Estimates, from a fitted model

The ML-estimated formation energy associated with Co2.49Al0.51O4 is -1.8 eV/at..

The ML-estimated melting point associated with MgCu is 721 kelvins.

The ML-estimated volume per atom associated with SrEuSi is 32 Å^3.

The ML-estimated band-gap energy associated with CaTb2O4 is 5.41 electronvolts.

The ML-estimated elastic constant C11 associated with ZnNaCl3 is 30.1 gigapascals.

The ML-estimated band-gap energy associated with In2Si2Ag2SnS9 is 2.75 electronvolts.

The ML-estimated volume per atom associated with CuH8N4Cl2 is 9.9 Å^3.

The ML-estimated volume per atom associated with Pb7Gd3 is 28 Å^3.